Estimates, from a fitted model

Columns: ML-estimated fundamental band gap [eV]; ML-estimated formation energy [eV/atom]; ML-estimated average volume per atom [Å³ per atom]; ML-estimated bulk modulus B [GPa]; ML-estimated characteristic Debye temperature [K]
RbSmGeS<sub>4</sub> (P2<sub>1</sub>2<sub>1</sub>2<sub>1</sub>, #19) | 3.13 -1.48 26.5 25.4 210
CoV<sub>0.96</sub>Nb<sub>1.04</sub>O<sub>6</sub> | 1.71 -2.35 11.37 102 440
WSe<sub>0.7</sub>Te<sub>1.3</sub> (P-6m2, #187) | 1.10 -0.30 23.8 43.4 190
BaHf<sub>0.1</sub>Pt<sub>0.9</sub>O<sub>3</sub> | 1.99 -1.94 14.56 98 270
In<sub>0.1</sub>Al<sub>0.9</sub>N | 4.96 -1.47 10.90 193 820
MnCu24Sn3Te18S | 0.67 -0.19 22.3 54 200
K<sub>4</sub>ZnAs<sub>0.5</sub>P<sub>1.5</sub> | 1.52 -0.54 35.0 18.7 210
SrGeCuS<sub>3</sub> | 2.45 -1.08 21.9 49.7 290
CoSH<sub>2</sub>Cl<sub>2</sub> | 3.25 -0.68 16.87 18.9 230
Gd(GaSe<sub>2</sub>)<sub>3</sub> | 2.16 -1.11 25.0 46.1 220
Y<sub>1.8</sub>Gd<sub>0.2</sub>CdS<sub>4</sub> | 2.63 -1.92 24.9 73 260
Gd<sub>3.3</sub>Sc<sub>0.7</sub>S<sub>6</sub> | 1.87 -2.31 22.0 83 290
Al0.85Ga0.15N | 5.46 -1.51 10.60 204 860
Ag11Hg3P7S26 | 2.35 -0.29 21.7 31.6 180
Rb3Nb1.8Li0.2Se9 | 1.69 -0.92 30.6 17.1 150
MnKO₃ | 1.55 -1.82 14.07 50 360
RbInSnO<sub>4</sub> | 3.38 -1.93 15.57 93 350
Ag<sub>0.32</sub>Bi<sub>1.9</sub>Sb<sub>0.1</sub>Se<sub>3</sub> | 0.60 -0.30 28.1 43.6 160
Mn<sub>2</sub>NbSbO<sub>6</sub> | 2.22 -2.20 12.55 111 400
Cs0.99K0.01Tl0.84Cl3 | 2.54 -1.53 32.8 16.3 130
K<sub>3</sub>InPtCl<sub>8</sub> | 2.33 -1.59 27.1 17.8 170
Bi2Zr2S7 (Fm-3m) | 1.14 -1.09 23.8 44.6 230
Na<sub>0.03</sub>K<sub>0.97</sub>Cl | 8.30 -2.27 30.9 18.2 230
CBr3.95Cl0.05 | 3.67 0.01 31.2 8.0 120
Ca<sub>0.2</sub>Zn<sub>0.8</sub>Se | 2.75 -1.10 23.8 57 250
KCoW2O8 (P2/c) | 2.40 -2.09 13.49 72 320
MgSBr<sub>3</sub> | 3.54 -1.13 27.6 16.4 160
AgCuIn₂Te₄ | 0.91 -0.31 31.1 38.1 180
WS<sub>1.9</sub>O<sub>0.1</sub> | 2.07 -0.90 17.75 57 260
Cd2AuN2Cl | 1.88 -0.04 17.92 71 210
BaNaBi0.9W0.1 | 0.38 -0.76 35.7 26.9 160
Y2Pt2S3Se2 | 1.24 -1.37 21.9 66 220